Calculated results with some random noise added

| Crystal | Space group | System | Theory | Remark | Result |
|---|---|---|---|---|---|
| monoclinic ZrO2 | - | interstitial Ti atoms carrying total charge +2 | approximate r2SCAN | If the spin changes on the way, to 2 unpaired electrons, the barrier in HSE06 could be as low as 2.35 eV | activation energy for migration (along [1 0 1]) 2.81 eV |
| monoclinic HfO2 | - | C_O substitutional defect in the first coordination shell of the W-on-Hf substitution | approximate HSE06 | C_O–W_Hf can rearrange into a lower defect | binding energy, neutral complex from neutral partners 3.62 eV |
| HfZrO4 | Pc | Mg occupying one Hf site and La substituting for Zr on neighbouring sites, an ordered alloy | approximate HSE06 | - | binding energy (positive if they attract) (La_Zr(-1) + Mg_Hf(-2) → La_Zr–Mg_Hf(-3)) -0.79 eV |
| InGaZnO4 | P2/m | V_O-V_Zn complex, an ordered alloy | approximate HSE06 | - | energy released by the reaction v_O(+2) + v_Zn(-2) → v_O–v_Zn(0) 2.08 eV |
| zinc-blende SiC | - | B_C-P_Si pair | approximate HSE06 | - | transition level below conduction band (+1/0) 2.05 eV |
| α-quartz SiO2 | - | Ge substituting for Si paired with Mg substituting for Si | approximate HSE06 | the host may rearrange around Ge_Si–Mg_Si(+2); the host may rearrange around Mg_Si(+1); a lower state of Mg_Si(+1) may be missing | pair binding energy (Ge_Si(0) + Mg_Si(+1) + h⁺ → Ge_Si–Mg_Si(+2)) 0.72 eV |
| θ-Al2O3 | C2/m | interstitial hydrogen beside nitrogen substituting for oxygen | approximate HSE06 | - | stabilization energy of the pair in N_O(-1) + H_i(-1) → N_O–H_i(-2) -1.04 eV |
| bulk 2H-MoS2 | - | O at a S site paired with Ti substituting for Mo | approximate HSE06 | - | (0/-1) level measured from the valence band maximum 0.5 eV |
| zircon, ZrSiO4 | - | complex of F at an O site and F on the O site | approximate HSE06 | the host may rearrange around F_O(-1) | fixed-charge binding energy for F_O(-1) + F_O(-1) → F_O–F_O(-2) -0.37 eV |
| La2O3 | - | N_O with a neighbouring V_O, q = -1, hexagonal | approximate HSE06 | At the highest saddle the closed shell isn't the lowest electronic state | hopping barrier for long-range diffusion (within the (0 0 1) plane) 2.03 eV |
| wurtzite GaN | P63mc | C on Ga's site next to C on Ga's site | approximate HSE06 | - | pair binding energy at total charge +3 0.61 eV |
| SrTiO3 | - | interstitially diffusing Sn, q = +4, tetragonal | approximate r2SCAN | - | migration barrier (in all three dimensions) 2.13 eV |
| diamond cubic Si | Fd-3m | extra, interstitial C atom beside Ga in place of one Si atom | approximate HSE06 | - | neutral binding energy 0.86 eV |
| cubic Y2O3 | Ia-3 | Zr on Y's site next to a vacancy of O | approximate HSE06 | - | Fermi-level-dependent binding energy at the conduction band's bottom 0.01 eV |
| zinc-blende ZnTe | - | Cl_Te-V_Zn pair | approximate HSE06 | - | equilibrium binding energy at the valence band's top 0.81 eV |
| germanium | - | nearest-neighbour configuration of the H interstitial and the As-on-Ge substitution | approximate HSE06 | - | binding energy (positive if they attract) (As_Ge(+1) + H_i(-1) → As_Ge–H_i(0)) 0.78 eV |
| β-Ga2O3 | - | single O vacancy with a single S atom replacing O as its nearest neighbour | approximate HSE06 | - | binding energy with pair and constituents neutral 0.12 eV |
| zinc-blende InP | - | Ca_In with a neighbouring V_In with charge -4 | approximate r2SCAN | The guest and the vacancy have formal charges of one sign, so they may repel, and be kept together only by the definition | hopping barrier for long-range diffusion (in all three dimensions) 1.61 eV |
| zinc-blende GaAs | - | Si_Ga-H_i complex | approximate HSE06 | - | binding energy when E_F lies at the valence band's top -0.02 eV |
| diamond (C) | - | Ge on C's site next to Sn on C's site | approximate HSE06 | Ge_C–Sn_C(+2) may not be converged; Ge_C–Sn_C(+1) may not be converged | thermodynamic +2/+1 level above the valence band -0.06 eV |